Estimates for ideal, clean interfaces

[estimated r²SCAN+rVV10] Al (111)/OsO2 (101) interface (remark: this method has passed no lab check, and failed one on pairs that react): work of separation = 3.26 J/m²
[estimated r²SCAN+rVV10] K (110)/Ta2Si (101) interface (remark: this method has passed no lab check, and failed one on pairs that react): work of separation = 0.96 J/m²
[estimated r²SCAN+rVV10] Fm-3m ScN(100) on P-3m1 Nd2O3(0001): work of separation = 1.33 J/m²
[estimated r²SCAN+rVV10] I4/m Ti4O5(001) on Pm-3m LaPd3(100): work of separation = 2.53 J/m²